Estimates from a network trained on simulations for materials that may not exist

Calculations on a neutral Ru vacancy in Hf2RuSi2 (space group Immm) (Ru-rich) with ML-r2SCAN yield a total magnetic moment change ΔM of 0.00 Bohr magnetons.

Calculations on PtGd7GeO8 (space group F-43m) with ML-r2SCAN yield an unscreened Drude plasma energy of 1.86 eV.